Predictions of a model fitted to DFT for real and hypothetical materials (not first-principles results):

## amorphous Al73Mg12La9C6 oxide
ML-r²SCAN+rVV10 results
remark: a learned potential made the glass
Young's modulus: 128 GPa

## a-Ga–Ge–Se (8 at.% Ga, 48 at.% Ge and 44 at.% Se)
ML-r²SCAN+rVV10 results
remark: a learned potential made the glass
Young's modulus: 40 GPa

## amorphous Ge15Se60Te25
ML-r²SCAN+rVV10 results
remark: a learned potential made the glass
Young's modulus: 15 GPa

## a-Ti0.57Nb0.35W0.05Si0.03Ox
ML-r²SCAN+rVV10 results
remark: a learned potential made the glass
Young's modulus: 92 GPa

## a-Ca0.43Si0.34Hf0.23Ox
ML-r²SCAN+rVV10 results
remark: a learned potential made the glass
Young's modulus: 84 GPa

## Zr–Ti–Hf amorphous alloy (63 at.% Zr, 30 at.% Ti and 7 at.% Hf)
ML-r2SCAN results
remark: a learned potential made the glass; the modulus is about 15% above a fully relaxed glass's
Young's modulus: 68 GPa

## a-Ba–Te–Se (31 at.% Ba, 35 at.% Te and 34 at.% Se)
ML-r²SCAN+rVV10 results
remark: a learned potential made the glass
Young's modulus: 25 GPa

## a-Si-Al-Ca-O-N (cation ratio Si:Al:Ca = 52:41:7, N/(N+O) = 0.49)
ML-r²SCAN+rVV10 results
remark: a learned potential made the glass
Young's modulus: 167 GPa

## a-Hf-Bi-Y-O-N (cation ratio Hf:Bi:Y = 57:34:9, N/(N+O) = 0.62)
ML-r²SCAN+rVV10 results
remark: a learned potential made the glass
Young's modulus: 105 GPa

## amorphous Co74Bi26 oxide
ML-r²SCAN+rVV10 results
remark: a learned potential made the glass
Young's modulus: 73 GPa

## a-Zr-Bi-Al-O-N (cation ratio Zr:Bi:Al = 48:42:10, N/(N+O) = 0.5)
ML-r²SCAN+rVV10 results
remark: a learned potential made the glass
Young's modulus: 94 GPa

## amorphous Ti73As15Ta12 oxide
ML-r²SCAN+rVV10 results
remark: a learned potential made the glass
Young's modulus: 102 GPa

## amorphous Si74Zr15Al11 oxynitride with 25% N
ML-r²SCAN+rVV10 results
remark: a learned potential made the glass
Young's modulus: 112 GPa

## a-In0.68Al0.18Sn0.14Ox
ML-r²SCAN+rVV10 results
remark: a learned potential made the glass
Young's modulus: 116 GPa

## Fe–Co–B amorphous alloy (73 at.% Fe, 11 at.% Co and 16 at.% B)
ML-r2SCAN results
remark: a learned potential made the glass; the modulus is about 15% above a fully relaxed glass's
Young's modulus: 168 GPa

## amorphous Zn48In41Si11 oxide
ML-r²SCAN+rVV10 results
remark: a learned potential made the glass
Young's modulus: 97 GPa